Calculated results with some random noise added

| Compound | Space group | Case | Theory | Remark | Result |
|---|---|---|---|---|---|
| polar orthorhombic HfO2 | - | 1NN complex of an empty O lattice site with Si at a site normally held by Hf | approximate HSE06 | - | binding energy at E_F = mid-gap 1.56 eV |
| 4H-SiC | - | As_Si-V_Si pair | approximate HSE06 | As_Si–v_Si can rearrange into a lower defect; v_Si can rearrange into a lower defect | binding energy associated with As_Si(+1) + v_Si(-2) → As_Si–v_Si(-1) 1.36 eV |
| wurtzite GaN | P63mc | nearest-neighbor pair of interstitial F and a Ca atom occupying a Ga site | approximate HSE06 | Ca_Ga–F_i can rearrange into a lower defect; F_i can rearrange into a lower defect | binding energy with the Fermi level at the conduction band's bottom 0.18 eV |